Neural-network predictions (not simulated directly).

formula & space group & case & theory & remark & result \\
\hline
Gd$_{2}$O$_{2}$Te & I4/mmm & - & ML-DFT (r2SCAN) & - & electronic contribution to the polarizability 15.5 Å³ per formula unit \\
Rh7Zn & Fm-3m & - & ML-DFT (r2SCAN) & - & visible light transmission (VLT) through a 10 nm film 14.9 % \\
Sr$_{2}$PtCuSn$_{4}$ & Amm2 & - & ML-DFT (r2SCAN) & - & optical absorption per unit volume of a small spherical particle in water between 700 and 1350 nm 8.6 μm²/μm³ \\
LaTiClF$_{6}$ & P6$_{3}$/mmc & - & ML-r²SCAN shifted to the HSE06 gap & - & refractive index n (λ → ∞) 1.63 \\
Zr$_{7}$NbN$_{8}$ & Fm$\bar{3}$m & neutral Nb-site vacancy (VNb), Nb-rich & ML-DFT (r2SCAN) & - & E$_{f}$ (unrelaxed) 1.79 eV \\
Bi$_{2}$V$_{2}$O$_{7}$ & C2/c & - & ML-r²SCAN+U & - & Pugh ratio (K/G) 2.07 \\
CaAgGa$_{2}$Al$_{4}$ & P4/mmm & - & ML-DFT (r2SCAN) & - & transverse contraction ratio 0.270 \\
PrPt$_{2}$Ga & Pnma & - & ML-DFT (r2SCAN) & - & interband ε$_{2}$ at 2 eV 21.1 \\
Cs$_{3}$Mg$_{2}$CdBr$_{9}$ & P$\bar{3}$m1 & - & ML-r²SCAN+rVV10 & - & m$_{h}$ (∥ ab) 1.48 m_0 \\
LaTh$_{2}$As$_{3}$ & Immm & - & ML-r²SCAN+rVV10 & - & universal elastic anisotropy index 1.72 \\
MnZrTi2As2 & I4mm & - & ML-DFT (r2SCAN) & - & compressional wave velocity 5.86 km s⁻¹ \\
Sr$_{2}$PtRhZn$_{2}$ & Pmmn & - & ML-DFT (r2SCAN) & - & compressional wave velocity 3.49 km s⁻¹ \\
Y$_{2}$Sb$_{2}$Te & R$\bar{3}$m & - & ML-DFT (r2SCAN) & - & reflectivity (650 nm) 43.1 % \\
film of Zr$_{5}$Pb$_{3}$ on InAlAs$_{2}$(001) & - & - & ML-r²SCAN with HSE06 band edges & this method failed a lab check & p-type Schottky barrier height 0.95 eV \\
Al3BiO6 & C2/c & - & ML-hybrid DFT (HSE06) & - & magnetic moment per atom 0.000 μB/atom \\
Ba$_{3}$Al$_{2}$S$_{4}$O$_{2}$ & I4/mmm & - & ML-r²SCAN shifted to the HSE06 gap & - & refractive index at 589 nm for light polarized along c 2.19 \\
Cd2Ru2O7 & Fd-3m & - & ML-DFT (r2SCAN) & - & elastic stiffness constant C$_{11}$ 299 GPa \\
Ca$_{2}$MgGePtSe$_{7}$ & P4$_{2}$/n & - & ML-r²SCAN+rVV10 & - & magnetic moment per atom 0.000 μB/atom \\
B$_{3}$V$_{2}$O$_{3}$Se$_{4}$ & P6$_{3}$ & - & ML-r²SCAN shifted to the HSE06 gap & - & refractive index perpendicular to the c axis at 589 nm 2.77 \\
YAu2(SeO4)4 & I4/m & at 300 K & ML-DFT (r2SCAN) & - & median relaxation time of heat-carrying phonons 9.4 ps \\
YCdNi2Zn & Imm2 & - & ML-DFT (r2SCAN) & - & ħω of the lowest plasmon 12.0 eV \\
LaPdF$_{6}$ & P2$_{1}$ & - & ML-r²SCAN+U+rVV10 & - & cell volume per atom 14.5 Å3/atom \\
Ge$_{3}$Te$_{2}$Au$_{6}$Se$_{3}$Cl$_{6}$ & P2$_{1}$ & - & ML-DFT (r2SCAN) & - & elastic stiffness constant C$_{11}$ 33 GPa \\
LaZn$_{3}$Au$_{9}$ & P2$_{1}$/c & - & ML-DFT (r2SCAN) & - & bare intraband plasma frequency ħω_p 4.51 eV \\
LiAgTiSe$_{3}$ & R3c & - & ML-hybrid DFT (HSE06) & - & mass density 5.28 g/cm3 \\
Zn$_{3}$Si$_{2}$O$_{7}$ & P1 & - & ML-DFT (r2SCAN) & - & electron polaron binding energy 124 meV \\
FrPbSb & C2/m & - & ML-r²SCAN+rVV10 & - & Pugh ratio (K/G) 2.07 \\
Sc4CoPd2Zn & R-3m & - & ML-DFT (r2SCAN) & - & cohesive energy E$_{c}$ 4.43 eV per atom \\
TiMgAl & P$\bar{6}$m2 & - & ML-DFT (r2SCAN) & - & localised surface plasmon Q factor (−ε$_{1}$/ε$_{2}$) for 633 nm light 0.06 \\
Sc4PdAl & P321 & - & ML-DFT (r2SCAN) & - & mass density 4.05 g/cm3 \\
Ag$_{2}$CuInS$_{4}$ & I$\bar{4}$ & - & ML-DFT (r2SCAN) & - & optical absorption per unit volume of a small spherical particle in water between 700 and 1350 nm 31.0 μm²/μm³ \\
Sr$_{2}$Ni$_{4}$CuP$_{3}$ & P$\bar{4}$m2 & - & ML-DFT (r2SCAN) & - & solar absorptance of an opaque sample 45.9 % \\